Output of a DFT surrogate for materials that may not exist:

F-site O in ZnPtF6 (zinc platinum fluoride) (R-3) was studied in ML-HSE06 hybrid DFT (remark: further charges may be stable), where its trap level Et − Ev (0/1-) equals 3.19 eV.

In-site Mn in ordered CuIn0.5Ga0.5S2 (I-4) was studied in ML-HSE06 hybrid DFT (remark: further charges may be stable), where its trap level Et − Ev (0/1-) equals 0.41 eV.

Within ML-r2SCAN with HSE06 band edges, a missing K atom in KScO2 (potassium scandium oxide) (R-3m) (remark: further charges may be stable) is found to have a trap level Et − Ev (0/1-) of 0.78 eV.

Ga-site B in ordered In0.125Ga0.875N (Cm) was studied in ML-r2SCAN with HSE06 band edges (remark: further charges may be stable), where its trap level Et − Ev (0/1-) equals 3.32 eV.

Li-site Mg in β-trilithium antimonide was studied in ML-HSE06 hybrid DFT (remark: further charges may be stable), where its trap level Et − Ev (0/1-) equals 1.07 eV.

Within ML-PBE0, Zr-site Fe in zirconium(IV) oxide (P21/c) (remark: further charges may be stable) is found to have a trap level Et − Ev (0/1-) of 1.02 eV.

Si-site P in Heusler Co2TiSi was studied in ML-r2SCAN with HSE06 band edges (remark: further charges may be stable), where its trap level Et − Ev (0/1-) equals 1.39 eV.

Cu vacancy in Cu2ZnGeS4 (I-4) was studied in ML-r2SCAN with HSE06 band edges (remark: further charges may be stable), where its trap level Et − Ev (0/1-) equals 0.06 eV.

Within ML-r2SCAN with HSE06 band edges, S-site F in ordered Mg0.75Zn2.25GaSbS5 (P1) (remark: further charges may be stable) is found to have a trap level Et − Ev (0/1-) of 1.52 eV.

Within ML-r2SCAN with HSE06 band edges, Nb-site Ni in ZnZrNb2O8 (zinc zirconium niobium oxide) (P2) (remark: further charges may be stable) is found to have a trap level Et − Ev (0/1-) of 1.38 eV.

F vacancy in AlF3 (R-3c) was studied in ML-HSE06 hybrid DFT (remark: further charges may be stable), where its trap level Et − Ev (0/1-) equals 8.09 eV.

Within ML-HSE06 hybrid DFT, Ge-site Sb in Sc2GeTe4 (C2/m) (remark: further charges may be stable) is found to have a trap level Et − Ev (0/1-) of 0.68 eV.

Si-site Ge in Cu2CdSiTe2S2 (Fmm2) was studied in ML-r2SCAN with HSE06 band edges (remark: further charges may be stable), where its trap level Et − Ev (0/1-) equals 1.12 eV.

A Cd antisite on the Se site in CaCd3Se4 (calcium cadmium selenide) (P-43m) was studied in ML-HSE06 hybrid DFT (remark: further charges may be stable), where its trap level Et − Ev (0/1-) equals 2.34 eV.

Mg-site Cr in ordered Mg0.5Zn0.5Se (P-4m2) was studied in ML-r2SCAN+rVV10 with HSE06 band edges (remark: further charges may be stable), where its trap level Et − Ev (0/1-) equals 2.49 eV.

Within ML-HSE06 hybrid DFT, the Te self-interstitial in MgGa2Te4 (magnesium gallium telluride) (I-4) (remark: further charges may be stable) is found to have a trap level Et − Ev (0/1-) of 1.82 eV.

Within ML-HSE06 hybrid DFT, Sc-site Zn in scandium(III) nitride (Fm-3m) (remark: further charges may be stable) is found to have a trap level Et − Ev (0/1-) of 0.00 eV.

Zn-site Li in zinc metaarsenite (P21/c) was studied in ML-DD-RSH-CAM (remark: further charges may be stable), where its trap level Et − Ev (0/1-) equals 1.69 eV.

Y-site Zn in YSc2N3 (yttrium scandium nitride) (P-3m1) was studied in ML-HSE06 hybrid DFT (remark: further charges may be stable), where its trap level Et − Ev (0/1-) equals 0.00 eV.

Mn on Sc's site in ScAgSe2 (P212121) was studied in ML-r2SCAN with HSE06 band edges (remark: further charges may be stable), where its trap level Et − Ev (0/1-) equals 0.22 eV.

Interstitial H in K3NbSe4 (Pnma) was studied in ML-DD-RSH-CAM (remark: further charges may be stable), where its trap level Et − Ev (0/1-) equals 2.41 eV.

Pb vacancy in Pb(OH)I (Pnma) was studied in ML-HSE06 hybrid DFT (remark: further charges may be stable), where its trap level Et − Ev (0/1-) equals 0.71 eV.

Te-site N in CdBeTe2 (cadmium beryllium telluride) (I-42d) was studied in ML-r2SCAN+rVV10 with HSE06 band edges (remark: further charges may be stable), where its trap level Et − Ev (0/1-) equals 0.08 eV.

Within ML-HSE06 hybrid DFT, V on Y's site in Y2O3 (Pccn) (remark: further charges may be stable) is found to have a trap level Et − Ev (0/1-) of 3.76 eV.